Approximate values from a learned model for materials that may not exist:

We ran ML-r2SCAN+rVV10 on LaGdSc$_2$Ag$_2$P$_2$S$_4$ (space group P2$_1$) and found that its electron effective mass m* is 0.62 m_0. When (Ta$_2$O$_5$)$_{0.41}$(Nb$_2$O$_5$)$_{0.23}$(WO$_3$)$_{0.262}$(ZrO$_2$)$_{0.098}$ glass is calculated with ML-r2SCAN with HSE06's shift (remark: a learned potential made the glass; this method failed a lab check), the predicted Tauc gap energy E$_T$ is 4.19 eV. When a neutral Cu vacancy in CuAlO(OH)2 (space group P21) (Cu-rich) is calculated with ML-r²SCAN, the ΔE$_f$ is 0.08 eV. When potassium thorium phosphate (KTh$_2$(PO$_4$)$_3$) (space group C2/c) is calculated with ML-r²SCAN (remark: without LO-TO splitting), the maximum zone-center phonon frequency (no LO-TO splitting) is 1154 cm-1.